| crystal | symmetry | theory | m_h* [m0] |
|---|---|---|---|
| RbCs2ScV2O8 | #164 | ML-r²SCAN | 3.6 |
| magnesium vanadium molybdenum oxide MgV2MoO8 | #12 | ML-r²SCAN+U | 5.3 |
| CsAgGeF6 | #149 | ML-r²SCAN | 47 |
| Y2NbO5 | C2/m | ML-r²SCAN | 4.0 |
| CuTiSi2O6 | C2/c | ML-r²SCAN+U | 19.3 |
| alluaudite-like NaCo3(HPO4)2(PO4) | - | ML-r²SCAN+U | 12.1 |
| Na2CaZn(PO4)2 | #147 | ML-r²SCAN | 5.3 |
| MgGa3SiO6(BO3) | #62 | ML-r²SCAN | 8.1 |